A machine-learned model estimated all of the following values to approximate the stated functional; they are not calculations or measurements. Some random noise has been added.

For the total binding energy (neutral cluster relative to all its separate neutral parts, positive if bound) for a vacancy with one N and two Te on neighbouring lattice sites in Si (Fd-3m), the estimated HSE06 value is 8.1 eV.
Estimated r2SCAN+rVV10 predicts the relaxed interfacial work of separation for Ba(110) in contact with β-NaFeO2-type MgSiN2(100) across an interface containing N at a coverage of 1.50 ML (remark: this method failed its lab check) to be 0.9 J/m².
For a single C atom replacing Mo next to substitutional Mn on the Mo site in monolayer MoSe2, we find the estimated HSE06 neutral-pair binding energy to be 0.9 eV.
For Be substituting for Si placed at the amorphous Ga2O3-on-Si3Ge(001) interface (remark: an idealized interface; a learned potential made the glass), the bulk-to-interface segregation energy expected from estimated r2SCAN is -0.78 eV.
For YSi on Ge(110) with Se at a site normally held by Ge at the interface (remark: an idealized interface), we find the estimated r2SCAN bulk-to-interface transfer energy (dopant energy at the best interface site minus that in the semiconductor) to be -3.0 eV.
The estimated r2SCAN+rVV10 number for the relaxed separation work of the Ir(111)/RuO2(101) (rutile structure) junction incorporating 1.0e15 atoms/cm² of Si (remark: this method has passed no lab check, and failed one on pairs that react) is 3.63 J/m².
For Se occupying one O site directly beside one O atom in an interstitial position in Sc2O3, the binding energy (separated minus paired, all defects neutral) at the estimated HSE06 level of theory is about 0.88 eV.
The estimated r2SCAN value of the segregation energy (dopant energy at the best interface site minus that inside the semiconductor) for NbPd3 on Ge(001) with an interstitial Cu atom at the interface (remark: an idealized interface) is -1.4 eV.
The estimated HSE06 result for the binding energy (energy released when two neutral defects form a neutral pair) of a single Y atom replacing Ge with Li at a site normally held by Si as its nearest neighbour in SiGe (F-43m) is 3.0 eV.
Result for a complex of Co occupying one Mo site and a vacancy on the Mo sublattice at nearest-neighbour separation in monolayer MoSe2, estimated HSE06 level, neutral-pair binding energy (positive when the pair is more stable than its separate neutral parts): 1.3 eV.
[estimated HSE06] The pair binding energy (neutral charge states, negative if unbound) for the nearest-neighbour configuration of the Zr-on-Ge substitution and a single Co interstitial in Ge (Fd-3m) is 2.0 eV.
With exchange and correlation described by estimated r2SCAN, the relaxed work of separation for Ga(010) on SiC(11-20) (4H structure) with Mn at a dose of 1.9e14 cm^-2 where the two meet (remark: not checked against measurements) is 1.9 J/m2.
Result for one Co atom in an interstitial position immediately neighbouring an extra N atom between lattice sites in anatase TiO2, estimated HSE06 level, binding energy (cost of moving the two defects far apart, all species neutral): about 3.40 eV.
According to estimated r2SCAN+rVV10, the relaxed work of separation (impurity left on the energetically preferred surface) for an overlayer of Au(111) on WB(112) (α-MoB structure) with 1.1e15 S atoms per square centimetre at the buried interface (remark: this method has passed no lab check, and failed one on pairs that react) equals about 0.73 J/m².
The short answer is that the estimated r2SCAN relaxed separation work for the Sn(100)-on-ZrO2(110) (polar orthorhombic hafnia structure) interface carrying O at an areal density of 5.4 nm^-2 (remark: not checked against measurements) is about 1.23 J/m².
In the case of the 1NN complex of Mg occupying one Ti site with the vanadium interstitial in rutile TiO2, the binding energy (cost of moving the two defects far apart, all species neutral) from estimated HSE06 is about 4.9 eV.
The predicted impurity-modified work of separation for an overlayer of Au(111) on WO3(001) (monoclinic tungsten trioxide structure) with 1.8 atoms/nm² of F at the buried interface (remark: not checked against measurements), using estimated r2SCAN, is 0.2 J/m2.
